Output of a DFT surrogate for known or invented materials (not calculations)

crystal & method & remark & hole barrier [eV] \\
\hline
fcc Cu(111)/trigonal SrZn$_{2}$P$_{2}$(0001) stack & ML-r2SCAN+rVV10 with HSE06 band edges & this method failed a lab check & 0.8 \\
face-centered cubic Ag(111)/trigonal BaMg$_{2}$As$_{2}$(10$\bar{1}$1) stack, coincidence cell 3 & ML-r2SCAN+rVV10 with HSE06 band edges & this method failed a lab check & 1.0 \\
P213 RhSi(110) on Fm-3m CaF2(111) & ML-r2SCAN+rVV10 with HSE06 band edges & this method failed a lab check & 5.9 \\
C49 ZrSi$_{2}$(010)/rhombohedral InGaZnO$_{4}$(11$\bar{2}$0) stack & ML-r2SCAN+rVV10 with HSE06 band edges & this method failed a lab check & 3.1 \\
face-centered cubic Ag(111)/anti-bixbyite Mg$_{3}$P$_{2}$(110) stack & ML-r2SCAN+rVV10 with HSE06 band edges & this method failed a lab check & 1.7 \\
bcc Cr(111)/rhombohedral CaPtF$_{6}$(01$\bar{1}$2) stack & ML-r2SCAN+rVV10 with HSE06 band edges & this method failed a lab check & 3.3 \\
α-Ti$_{3}$SiC$_{2}$(0001)/hexagonal MoS$_{2}$(0001) stack & ML-r2SCAN+rVV10 with HSE06 band edges & this method failed a lab check & 0.8 \\
TiSi$_{2}$(111) (Fddd)/orthorhombic ScAlN$_{2}$(100) [wurtzite (11-20)] stack & ML-r2SCAN+rVV10 with HSE06 band edges & this method failed a lab check & 2.5 \\